| compound | method | remark | electron barrier [eV] |
|---|---|---|---|
| amorphous Ge0.8Si0.2O1.22N0.52 on Ge | ML-r2SCAN with hybrid band edges | a learned potential made the glass; this method failed a lab check | 1.55 |
| a-Si$_{0.7}$Sc$_{0.3}$O$_{1.85}$ on 3C-SiC | ML-r2SCAN with hybrid band edges | a learned potential made the glass; this method failed a lab check | 3.32 |
| amorphous La0.6Er0.4O1.09N0.27 on 4H-SiC | ML-r2SCAN with hybrid band edges | a learned potential made the glass; this method failed a lab check; 4f levels left out | -0.16 |
| amorphous Er0.6Ge0.4O1.7 on Si | ML-r2SCAN with hybrid band edges | a learned potential made the glass; this method failed a lab check; 4f levels left out | 1.21 |